# Estimates from a network trained on simulations for possibly hypothetical materials (not calculations)

Calculations on Fe₂Ni₂K₃Se₈ (space group No. 2) with ML-r²SCAN+U shifted to the HSE06 gap yield an α at 589 nm (direct transitions only) of 25 per μm.
Calculations on Na7SiGe14 (space group C2) with ML-HSE06 + spin-orbit coupling yield a m_e* (DOS) of 1.0 m0.
Calculations on Mg_Cu in Ga₂CuAsTe₂ (space group No. 119) (in the growth that favours it most) with ML-r²SCAN+rVV10 with HSE06 band edges (remark: further charges may be stable) yield a defect formation energy of the 0 charge state for E_F at the valence band edge of 1.2 eV.
With ML-r²SCAN, we obtain for Pb₂AlZr₅ (space group No. 140) a DOS(E_F) of 0.8 per eV per atom.
With ML-r²SCAN, we obtain for GeTh₃O₈ (space group No. 154) (at 300 K) a four-phonon percentage of the total scattering rate of heat-carrying phonons of 5.7.
With ML-r²SCAN, we obtain for Y₆Cu₂Ir (space group No. 164) an elastic constant C11 of 93 GPa.
With ML-r²SCAN+U, we obtain for CoRbSr₂O₆ (space group No. 14) a specific heat at constant volume at 298 K of 0.49 kJ/(kg K).
With ML-r²SCAN, we obtain for AuSrBaSi₃ (space group No. 67) a minimum principal-axis bare plasma energy ħω_p,min of 1.2 eV.
With ML-r²SCAN, we obtain for Sn₄SrBa₃O₁₂ (space group No. 47) a Fröhlich polaron coupling constant for holes of 4.
Calculations on SiTeSe (space group No. 14) (at 300 K) with ML-r²SCAN+rVV10 yield a 100 × κ_C/(κ_P + κ_C) of 5.
Calculations on YGe(001) surface (space group No. 62) with ML-r²SCAN yield a mean tensile surface stress (τ_11 + τ_22)/2 of 1.0 N/m.
With ML-r²SCAN+rVV10, we obtain for YSeBr (space group No. 62) a F_vib(100 K) of 17 meV per atom.
Calculations on Ca4AgMg3 (space group Pmm2) with ML-r²SCAN yield an interband ε_2 averaged over 800–2500 nm of 27.
With ML-r²SCAN+rVV10, we obtain for Sn₈NiLa₄ (space group No. 25) a 450 nm reflectance of 48 %.
Calculations on Sn₄Ru₆B (space group No. 83) with ML-r²SCAN yield a cohesive energy per atom of 5.3 eV/atom.
Calculations on KAlO2 (space group Pna21) with ML-r²SCAN yield a sum of IR intensities of 1943 km/mol.
Calculations on AsTeI (space group C2) with ML-r²SCAN+rVV10 yield a zero-point energy of 19 meV per atom.
With ML-r²SCAN, we obtain for Al10Zn4Ga4Cu2Au3 (space group C2/m) a ρλ product along the least favorable axis of 21 ×10⁻¹⁶ Ω m².
Calculations on Ag₃Cu₂Al₃Na₆Te₁₀ (space group No. 122) (at 300 K) with ML-r²SCAN+rVV10 yield a phonon frequency at which cumulative κ_lat reaches 50% of the total of 22 cm-1.
With ML-r²SCAN+rVV10, we obtain for Sr₄OF₆(112̄0) surface (space group No. 186) a predicted band gap energy at the crystal face of 4.0 eV.
With ML-r²SCAN+rVV10, we obtain for NaPSeS2 (space group Immm) a zero-point energy of 41 meV per atom.
Calculations on SrZn(SO4)2 (space group P-3) with ML-r²SCAN yield an E_b (electron polaron) of 168 meV.
With ML-HSE06, we obtain for Tb₂O₂CN₂ (space group No. 164) an electronic contribution to the polarizability of 11 Å³ per formula unit.
Calculations on In0.1875Ga0.8125P/Ge on Si0.25Ge0.75(001) with ML-HSE06 + spin-orbit coupling yield a predicted band gap E_g of In₀.₁₈₇₅Ga₀.₈₁₂₅P of 1.8 eV.